Output of a DFT surrogate for known or invented materials (not calculations).

GdP₂C in R3̄m by ML-r2SCAN -> E_form -0.60 eV per atom
Ti₆Zn₃CuSb₂Se₄ in P1 by ML-r2SCAN -> predicted band gap E_g 0.00 eV
MgZnNi₂O₄ in Pna2₁ by ML-HSE06 -> optical dielectric constant 4.01
RbPdS₂ in R3m by ML-DD-r2SCANH with spin-orbit coupling -> predicted band gap E_g 1.53 eV
Si₀.₆₈₇₅Ge₀.₃₁₂₅–Ge₀.₈₇₅Sn₀.₁₂₅ heterointerface on a (001) Si substrate by ML-HSE06 + spin-orbit coupling (remark: this method failed a lab check) -> conduction band offset E_c(Ge₀.₈₇₅Sn₀.₁₂₅) − E_c(Si₀.₆₈₇₅Ge₀.₃₁₂₅) 0.14 eV
LaMoO₄F in P6₃/mmc by ML-r2SCAN (remark: without LO-TO splitting) -> highest-frequency Γ mode without LO–TO splitting 973 cm^-1
a-Mg-Y-O-N (cation ratio Mg:Y = 64:36, N/(N+O) = 0.21) by ML-HSE06 (remark: a learned potential made the glass) -> predicted electronic gap counting tail states 3.27 eV
amorphous Al67S20Ti13 oxynitride with 21% N by ML-HSE06 (remark: a learned potential made the glass) -> predicted electronic gap counting tail states 3.41 eV
Sr₃Sn₂Pb₃Se₈ in P4̄2₁m, neutral selenium vacancy defect, Se-rich by ML-r2SCAN+rVV10 -> E_form 2.50 eV
Zn₀.₅₆₂₅Cd₀.₄₃₇₅S₀.₆₈₇₅Se₀.₃₁₂₅–Si₀.₀₃₁₂₅Ge₀.₉₆₈₇₅ heterointerface on a (001) Si substrate by ML-HSE06 + spin-orbit coupling (remark: this method failed a lab check) -> valence band offset E_v(Zn₀.₅₆₂₅Cd₀.₄₃₇₅S₀.₆₈₇₅Se₀.₃₁₂₅) − E_v(Si₀.₀₃₁₂₅Ge₀.₉₆₈₇₅) -1.79 eV
ZnBeO2 in Pna21 by ML-r2SCAN (remark: without LO-TO splitting) -> highest-frequency Γ mode without LO–TO splitting 796 cm^-1
SrRhPdSn₂ in P4/nmm by ML-r2SCAN -> ω_p 4.22 eV
R-3m YOF(01-12) on P4/nmm SnO(001) by ML-r2SCAN+rVV10 (remark: this method failed a lab check) -> ideal work of separation (W_sep) 0.29 J m⁻²
Ag₂MnO₃(100) in P2₁/c by ML-r2SCAN -> surface energy σ 0.71 J m⁻²
a-Si₀.₅₃Sr₀.₄₃Ti₀.₀₄Ox by ML-HSE06 (remark: a learned potential made the glass) -> predicted electronic gap counting tail states 4.93 eV
amorphous Ge₀.₆Hf₀.₄O₂ gate dielectric on InGaAs₂ by ML-r2SCAN with hybrid band edges, after melting in r2SCAN (remark: this method failed a lab check) -> conduction band offset (CBO, Ge₀.₆Hf₀.₄O₂ relative to InGaAs₂) 2.21 eV